Calculated results with some random noise added

| Compound | Space group | System | Theory | Complex binding energy (energy cost of separating the pair) for neutral pair from neutral constituents [eV] |
|---|---|---|---|---|
| HfO2 | Pca21 | C on O's site next to F on O's site | approximate HSE06 hybrid DFT | 3.07 |